Within ML-r2SCAN, the (10-10) hexagonal Mg8CoIn3 surface (space group P63mc) is found to have a work function φ of 3.73 eV.
the (01-12) trigonal Ti4Rh7Ge surface (space group P-3m1) was studied in ML-r2SCAN, where its work function φ equals 4.42 eV.
the (112) tetragonal NbAg2 surface (space group I4/mmm) was studied in ML-r2SCAN, where its work function φ equals 4.04 eV.
Within ML-r2SCAN, the (01-12) surface of Li2YP (space group R-3m) is found to have a work function φ of 2.58 eV.
Within ML-r²SCAN+rVV10, the (111) surface of In4PbF3 (space group I4/mcm) is found to have a work function φ of 3.84 eV.
Within ML-r2SCAN, the (061) surface of ScSe2S (space group Cmcm) is found to have a work function φ of 5.24 eV.
the (421) tetragonal CrMn2SbN surface (space group P4/mmm) was studied in ML-r2SCAN, where its work function φ equals 4.06 eV.
the (010) orthorhombic Ho2OsB6 surface (space group Pbam) was studied in ML-r2SCAN, where its work function φ equals 3.94 eV.
Within ML-r²SCAN+rVV10, the (211) cubic SnVSe4 surface (space group Pm-3m) is found to have a work function φ of 5.34 eV.
Within ML-r2SCAN, the (21-31) rhombohedral K2Ta15O32 surface (space group R-3) is found to have a work function φ of 4.02 eV.
Within ML-r2SCAN, the (10-10) surface of Mg3Ge (space group P63/mmc) is found to have a work function φ of 3.58 eV.
the (01-13) trigonal Zr5N4 surface (space group P-3m1) was studied in ML-r2SCAN, where its work function φ equals 2.77 eV.